Estimated by a model fitted to DFT

- MoSi2(110) grown on PtO2(010): surrogate r2SCAN+rVV10 (remark: this method failed a lab check: work of separation) work of separation 3.33 J m-2
- Pm-3m ScAl3(111) on R-3m Cs2O(0001): surrogate r2SCAN+rVV10 (remark: this method failed a lab check: work of separation) work of separation 0.51 J m-2
- Ag(001)/scheelite-structured SrMoO4(112) interface: surrogate r2SCAN+rVV10 (remark: this method failed a lab check: a work of adhesion's change between two substrates) work of separation 0.62 J m-2
- ScSb(100) grown on HfGe2(001): surrogate r2SCAN+rVV10 work of separation 1.26 J m-2
- Tm(0001) grown on TiGa3(112): surrogate r2SCAN+rVV10 work of separation 2.92 J m-2
- TmOI(001) grown on Dy2O2Te(103): surrogate r2SCAN+rVV10 work of separation 0.35 J m-2
- Pt3Sn(111)/scheelite-structured SrMoO4(001) interface: surrogate r2SCAN+rVV10 (remark: this method failed a lab check: a work of adhesion's change between two substrates) work of separation 0.7 J m-2
- Bi2OS2(001) grown on TiCoSb(100): surrogate r2SCAN+rVV10 work of separation 2.1 J m-2
- KSmS2(10-14) grown on Sr2PdO3(001): surrogate r2SCAN+rVV10 work of separation 0.78 J m-2
- Fm-3m Rh2P(100) on Fm-3m VN(100): surrogate r2SCAN+rVV10 work of separation 3.01 J m-2
- P-3m1 SiTe2(0001) on Pm-3m NdCd(100): surrogate r2SCAN+rVV10 work of separation 2.53 J m-2
- ScF3(100) grown on BaO2(001): surrogate r2SCAN+rVV10 work of separation 0.36 J m-2
- PtTe(0001) grown on WN(10-10): surrogate r2SCAN+rVV10 work of separation 0.64 J m-2
- RbO(011) grown on monoclinic HfO2(11-1): surrogate r2SCAN+rVV10 work of separation 0.4 J m-2
- Fm-3m ThN(100) on Fm-3m HfO2(111): surrogate r2SCAN+rVV10 (remark: this method failed a lab check: work of separation) work of separation 1.52 J m-2
- Ir(111)/Mn5Si3-structured Ti5Si3(10−10) interface: surrogate r2SCAN+rVV10 (remark: this method has passed no lab check, and failed one on pairs that react) work of separation 5.53 J m-2
- SrHfO3(001) grown on BAs(110): surrogate r2SCAN+rVV10 work of separation 1.88 J m-2
- R-3c PrAlO3(01-12) on R-3m B6O(01-12): surrogate r2SCAN+rVV10 work of separation 2.73 J m-2
- NiSi2(110) grown on V2B3(010): surrogate r2SCAN+rVV10 work of separation 3.94 J m-2
- Sn(101) grown on WTe2(001): surrogate r2SCAN+rVV10 work of separation 0.39 J m-2
- PrH2(111) grown on MoC(10-10): surrogate r2SCAN+rVV10 work of separation 2.94 J m-2
- Ir(110) grown on CoB(210): surrogate r2SCAN+rVV10 work of separation 4.8 J m-2
- BeF2(10-10) grown on RuSi(110): surrogate r2SCAN+rVV10 work of separation 0.48 J m-2
- Ti2GaN(10-11) grown on TaO2(110): surrogate r2SCAN+rVV10 work of separation 1.87 J m-2